Surrogate-model predictions

ceria(110) [Fm-3m]/potassium magnesium fluoride (110) [Pm-3m] junction
functional: ML-estimated r2SCAN+rVV10
interfacial work of separation: 0.86 J m-2

zirconium monogermanide (110) [Pnma]/Pb2OClF(010) [Cmme] junction
functional: ML-estimated r2SCAN+rVV10
remark: this method failed a lab check: work of separation
interfacial work of separation: 0.78 J m-2